These calculated values have been blurred a little, so none is exact

When Ti on Hf's site next to interstitial O in HfO2 (Pca21) is calculated with approximate hybrid DFT (HSE06), the E(2−/3−) - E_VBM is 3.76 eV.